Surrogate-model predictions

## ZrTe2 (0001) [P-3m1] on a CrB (111) [Cmcm] substrate
surrogate r2SCAN+rVV10 results
interface separation energy: 0.76 J/m2

## SrHg (111) [Pm-3m] on an Ir (111) [Fm-3m] substrate
surrogate r2SCAN+rVV10 results
interface separation energy: 2.71 J/m2

## BaO2H2 (001) [P21/c] on an AgAlS2 (101) [I-42d] substrate
surrogate r2SCAN+rVV10 results
interface separation energy: 0.77 J/m2

## Ta2Si (211) [I4/mcm] on a PdHg (111) [P4/mmm] substrate
surrogate r2SCAN+rVV10 results
interface separation energy: 3.46 J/m2